{"compound": "interface of GaAs₁₋ₓSbₓ (x = 0.9375) with GaAs₁₋ₓSbₓ (x = 0.5625) on GaAs(001)", "method": "ML-HSE06 + spin-orbit coupling", "predicted band gap of GaAs₀.₀₆₂₅Sb₀.₉₃₇₅ [eV]": 0.495}